Surrogate-model predictions

crystal; theory; remark; work of separation [J/m²]
P63mc AlN(10-10) on P63mc MgTe(10-10); ML-r²SCAN+rVV10; this method failed a lab check; 1.05